ML estimates (not calculations).

We ran ML-HSE06 + spin-orbit coupling on the junction between SiGe (31.25% Ge) and SiGe (84.375% Ge), strained to Si₀.₅Ge₀.₅ (001) (remark: this method failed a lab check) and found that its E_c(Si₀.₁₅₆₂₅Ge₀.₈₄₃₇₅) - E_c(Si₀.₆₈₇₅Ge₀.₃₁₂₅) is 0.37 eV.
We ran ML-HSE06 + spin-orbit coupling on GaAs0.6875Sb0.3125/MgS0.4375Te0.5625 on InP(001) (remark: this method failed a lab check) and found that its E_c(MgS₀.₄₃₇₅Te₀.₅₆₂₅) - E_c(GaAs₀.₆₈₇₅Sb₀.₃₁₂₅) is 0.89 eV.
We ran ML-HSE06 + spin-orbit coupling on the junction between GaAsP (75% P) and Zn₀.₃₇₅Mg₀.₆₂₅S₀.₅₆₂₅Te₀.₄₃₇₅, strained to GaAs (001) (remark: this method failed a lab check) and found that its E_c(Zn₀.₃₇₅Mg₀.₆₂₅S₀.₅₆₂₅Te₀.₄₃₇₅) - E_c(GaAs₀.₂₅P₀.₇₅) is 0.31 eV.
When the junction between In₀.₃₇₅Al₀.₆₂₅As₀.₇₅P₀.₂₅ and Cd₀.₀₆₂₅Mg₀.₉₃₇₅S₀.₇₅Te₀.₂₅, strained to InP (001) is calculated with ML-HSE06 + spin-orbit coupling (remark: this method failed a lab check), the E_c(Cd₀.₀₆₂₅Mg₀.₉₃₇₅S₀.₇₅Te₀.₂₅) - E_c(In₀.₃₇₅Al₀.₆₂₅As₀.₇₅P₀.₂₅) is 0.20 eV.
We ran ML-HSE06 + spin-orbit coupling on the junction between HgMgSe (68.75% Hg) and AlSb, strained to GaSb (110) (remark: this method failed a lab check) and found that its E_c(AlSb) - E_c(Hg₀.₆₈₇₅Mg₀.₃₁₂₅Se) is 1.57 eV.
When the junction between Cd₀.₄₃₇₅Mg₀.₅₆₂₅S₀.₉₃₇₅Se₀.₀₆₂₅ and InGaAs (62.5% In), strained to GaAs (001) is calculated with ML-HSE06 + spin-orbit coupling (remark: this method failed a lab check), the E_c(In₀.₆₂₅Ga₀.₃₇₅As) - E_c(Cd₀.₄₃₇₅Mg₀.₅₆₂₅S₀.₉₃₇₅Se₀.₀₆₂₅) is -0.51 eV.
We ran ML-HSE06 + spin-orbit coupling on the junction between AlAsSb (93.75% Sb) and InAlSb (37.5% In), strained to InAs (110) (remark: this method failed a lab check) and found that its E_c(In₀.₃₇₅Al₀.₆₂₅Sb) - E_c(AlAs₀.₀₆₂₅Sb₀.₉₃₇₅) is -0.08 eV.
We ran ML-HSE06 + spin-orbit coupling on InSb/Al0.25Ga0.75Sb on GaSb(001) (remark: this method failed a lab check) and found that its E_c(Al₀.₂₅Ga₀.₇₅Sb) - E_c(InSb) is 0.35 eV.
When the junction between HgCdTe (68.75% Hg) and HgZnTe (43.75% Hg), strained to CdSe₀.₄₃₇₅Te₀.₅₆₂₅ (001) is calculated with ML-HSE06 + spin-orbit coupling (remark: this method failed a lab check), the E_c(Hg₀.₄₃₇₅Zn₀.₅₆₂₅Te) - E_c(Hg₀.₆₈₇₅Cd₀.₃₁₂₅Te) is 0.52 eV.
When the junction between In₀.₆₈₇₅Al₀.₁₂₅Ga₀.₁₈₇₅As and InGaAs (68.75% In), strained to GaAs₀.₃₇₅Sb₀.₆₂₅ (001) is calculated with ML-HSE06 + spin-orbit coupling (remark: this method failed a lab check), the E_c(In₀.₆₈₇₅Ga₀.₃₁₂₅As) - E_c(In₀.₆₈₇₅Al₀.₁₂₅Ga₀.₁₈₇₅As) is -0.16 eV.
When the junction between InPSb (18.75% Sb) and In₀.₂₅Al₀.₇₅As₀.₂₅Sb₀.₇₅, strained to InP (001) is calculated with ML-HSE06 + spin-orbit coupling (remark: this method failed a lab check), the E_c(In₀.₂₅Al₀.₇₅As₀.₂₅Sb₀.₇₅) - E_c(InP₀.₈₁₂₅Sb₀.₁₈₇₅) is 0.72 eV.
When the junction between InAlP (12.5% In) and In₀.₁₂₅Al₀.₁₂₅Ga₀.₇₅As₀.₉₃₇₅Sb₀.₀₆₂₅, strained to GaAs (001) is calculated with ML-HSE06 + spin-orbit coupling (remark: this method failed a lab check), the E_c(In₀.₁₂₅Al₀.₁₂₅Ga₀.₇₅As₀.₉₃₇₅Sb₀.₀₆₂₅) - E_c(In₀.₁₂₅Al₀.₈₇₅P) is 0.16 eV.
We ran ML-HSE06 + spin-orbit coupling on the junction between GeSn (6.25% Sn) and SiGe (15.625% Ge), strained to GaAs (001) (remark: this method failed a lab check) and found that its E_c(Si₀.₈₄₃₇₅Ge₀.₁₅₆₂₅) - E_c(Ge₀.₉₃₇₅Sn₀.₀₆₂₅) is -0.54 eV.
We ran ML-HSE06 + spin-orbit coupling on the junction between In₀.₁₂₅Al₀.₁₂₅Ga₀.₇₅As and GaAsP (12.5% P), strained to In₀.₉₃₇₅Al₀.₀₆₂₅P (001) (remark: this method failed a lab check) and found that its E_c(GaAs₀.₈₇₅P₀.₁₂₅) - E_c(In₀.₁₂₅Al₀.₁₂₅Ga₀.₇₅As) is 0.05 eV.
When the junction between AlAsSb (93.75% Sb) and AlAsSb (75% Sb), strained to GaSb (001) is calculated with ML-HSE06 + spin-orbit coupling (remark: this method failed a lab check), the E_c(AlAs₀.₂₅Sb₀.₇₅) - E_c(AlAs₀.₀₆₂₅Sb₀.₉₃₇₅) is -0.16 eV.
When the junction between Al₀.₈₁₂₅Ga₀.₁₈₇₅As₀.₇₅P₀.₂₅ and Zn₀.₂₅Cd₀.₁₂₅Mg₀.₆₂₅S₀.₈₇₅Te₀.₁₂₅, strained to GaP₀.₅Sb₀.₅ (001) is calculated with ML-HSE06 + spin-orbit coupling (remark: this method failed a lab check), the E_c(Zn₀.₂₅Cd₀.₁₂₅Mg₀.₆₂₅S₀.₈₇₅Te₀.₁₂₅) - E_c(Al₀.₈₁₂₅Ga₀.₁₈₇₅As₀.₇₅P₀.₂₅) is 0.08 eV.
We ran ML-HSE06 + spin-orbit coupling on GaAs0.25P0.75/In0.375Ga0.625P on GaAs(001) (remark: this method failed a lab check) and found that its E_c(In₀.₃₇₅Ga₀.₆₂₅P) - E_c(GaAs₀.₂₅P₀.₇₅) is 0.09 eV.
When In0.4375Ga0.5625As0.5625P0.4375/Al0.25Ga0.75P on GaAs(001) is calculated with ML-HSE06 + spin-orbit coupling (remark: this method failed a lab check), the E_c(Al₀.₂₅Ga₀.₇₅P) - E_c(In₀.₄₃₇₅Ga₀.₅₆₂₅As₀.₅₆₂₅P₀.₄₃₇₅) is 0.09 eV.
We ran ML-HSE06 + spin-orbit coupling on the junction between Hg₀.₆₈₇₅Zn₀.₃₁₂₅Se₀.₁₂₅Te₀.₈₇₅ and InAlSb (43.75% In), strained to CdTe (001) (remark: this method failed a lab check) and found that its E_c(In₀.₄₃₇₅Al₀.₅₆₂₅Sb) - E_c(Hg₀.₆₈₇₅Zn₀.₃₁₂₅Se₀.₁₂₅Te₀.₈₇₅) is 0.94 eV.
When the junction between MgSSe (18.75% Se) and ZnCdS (31.25% Zn), strained to In₀.₃₁₂₅Ga₀.₆₈₇₅P (001) is calculated with ML-HSE06 + spin-orbit coupling (remark: this method failed a lab check), the E_c(Zn₀.₃₁₂₅Cd₀.₆₈₇₅S) - E_c(MgS₀.₈₁₂₅Se₀.₁₈₇₅) is -1.11 eV.
We ran ML-HSE06 + spin-orbit coupling on GaAs0.3125Sb0.6875/InAs on Zn0.375Cd0.625Se(001) (remark: this method failed a lab check) and found that its E_c(InAs) - E_c(GaAs₀.₃₁₂₅Sb₀.₆₈₇₅) is -0.72 eV.
When In0.5Ga0.5As/In0.3125Ga0.6875As on GaAs(001) is calculated with ML-HSE06 + spin-orbit coupling (remark: this method failed a lab check), the E_c(In₀.₃₁₂₅Ga₀.₆₈₇₅As) - E_c(In₀.₅Ga₀.₅As) is 0.06 eV.
We ran ML-HSE06 + spin-orbit coupling on Ge0.90625Sn0.09375/Si0.03125Ge0.96875 on In0.6875Al0.3125P(110) (remark: this method failed a lab check) and found that its E_c(Si₀.₀₃₁₂₅Ge₀.₉₆₈₇₅) - E_c(Ge₀.₉₀₆₂₅Sn₀.₀₉₃₇₅) is 0.01 eV.
When In0.3125Ga0.6875Sb/Al0.9375Ga0.0625Sb on GaSb(001) is calculated with ML-HSE06 + spin-orbit coupling (remark: this method failed a lab check), the E_c(Al₀.₉₃₇₅Ga₀.₀₆₂₅Sb) - E_c(In₀.₃₁₂₅Ga₀.₆₈₇₅Sb) is 0.56 eV.